| formula | space group | system | theory | adsorption energy of H by RPBE [eV] |
|---|---|---|---|---|
| rhombohedral Zr₂AsS | R3m, no. 160 | (112̄0) facet | ML-RPBE | -0.72 |